formula & theory & remark & ΦBn [eV] \\
\hline
Pd2Si(10-10) [P-62m] deposited on BaF2(110) [Fm-3m] & ML-r2SCAN+rVV10 with HSE06 band edges & this method failed a lab check & 3.3 \\
Pm-3m VRh3(110) on Pna21 BeSiN2(010) & ML-r2SCAN+rVV10 with HSE06 band edges & this method failed a lab check & 3.6 \\
Pd3S(001) [Cmcm] deposited on ZnAl2O4(100) [Fd-3m], coincidence cell 3 & ML-r2SCAN+rVV10 with HSE06 band edges & this method failed a lab check & 2.7 \\
Fm-3m NdSb(100) on F-43m ZnTe(110) & ML-r2SCAN+rVV10 with HSE06 band edges & this method failed a lab check; 4f levels left out & 1.2 \\
Cu2SnTe3(010) [Imm2] deposited on TaON(11-1) [P21/c] & ML-r2SCAN+rVV10 with HSE06 band edges & this method failed a lab check & 0.5 \\
CuTe(001) [Pmmn] deposited on Sr3SiO(010) [Pnma] & ML-r2SCAN+rVV10 with HSE06 band edges & this method failed a lab check & 0.8 \\
TiSi2(111) [Fddd] deposited on YPO4(110) [I41/amd] & ML-r2SCAN+rVV10 with HSE06 band edges & this method failed a lab check & 2.9 \\
Mo(110) [Im-3m] deposited on Ca2PI(0001) [R-3m] & ML-r2SCAN+rVV10 with HSE06 band edges & this method failed a lab check & 0.9 \\
RuO2(101) [P42/mnm] deposited on AlSb(110) [F-43m] & ML-r2SCAN+rVV10 with HSE06 band edges & this method failed a lab check & 1.1 \\
Cmcm NbB(111) on Pmc21 InGaN2(010) [wurtzite (10-10)] & ML-r2SCAN+rVV10 with HSE06 band edges & this method failed a lab check & -0.2 \\
Fe3Si(111) [Fm-3m] deposited on FeSe2(101) [Pnnm] & ML-r2SCAN+rVV10 with HSE06 band edges & this method failed a lab check & 1.1 \\
Ta2AlC(0001) [P63/mmc] deposited on Cs2O(0001) [R-3m] & ML-r2SCAN+rVV10 with HSE06 band edges & this method failed a lab check & 1.8 \\
ZrPtGe(001) [Pnma] deposited on BaO2(001) [I4/mmm], coincidence cell 2 & ML-r2SCAN+rVV10 with HSE06 band edges & this method failed a lab check & 2.1 \\
Mo2N(100) [I41/amd] deposited on Ga4GeO8(20-1) [C2/m] & ML-r2SCAN+rVV10 with HSE06 band edges & this method failed a lab check & 0.3 \\
NbP(001) [I41md] deposited on SrO(100) [Fm-3m] & ML-r2SCAN+rVV10 with HSE06 band edges & this method failed a lab check & 0.7 \\
TiRu(110) [Pm-3m] deposited on Ga2O3(100) [C2/m] & ML-r2SCAN+rVV10 with HSE06 band edges & this method failed a lab check & 0.1 \\
Hf(10-10) [P63/mmc] deposited on Ba3P4(110) [Fdd2] & ML-r2SCAN+rVV10 with HSE06 band edges & this method failed a lab check & 0.2 \\
NdGa2(10-12) [P6/mmm] deposited on Mg3NF3(100) [Pm-3m] & ML-r2SCAN+rVV10 with HSE06 band edges & this method failed a lab check; 4f levels left out & 1.9 \\
CaAg(010) [Cmcm] deposited on BaNb2O6(010) [C2221] & ML-r2SCAN+rVV10 with HSE06 band edges & this method failed a lab check & 0.2 \\
Ru(10-11) [P63/mmc] deposited on WSe2(0001) [P63/mmc] & ML-r2SCAN+rVV10 with HSE06 band edges & this method failed a lab check & 0.6 \\
TbHg(100) [Pm-3m] deposited on Mg3Sb2(0001) [P-3m1], coincidence cell 2 & ML-r2SCAN+rVV10 with HSE06 band edges & this method failed a lab check; 4f levels left out & -0.2 \\
Fm-3m Pd(100) on R-3m Ba3As2O8(01-12) & ML-r2SCAN+rVV10 with HSE06 band edges & this method failed a lab check & 2.8 \\
Er(0001) [P63/mmc] deposited on Al4C3(0001) [R-3m] & ML-r2SCAN+rVV10 with HSE06 band edges & this method failed a lab check; 4f levels left out & 0.5 \\
Dy(10-10) [P63/mmc] deposited on TeO2(110) [P41212] & ML-r2SCAN+rVV10 with HSE06 band edges & this method failed a lab check; 4f levels left out & 1.3 \\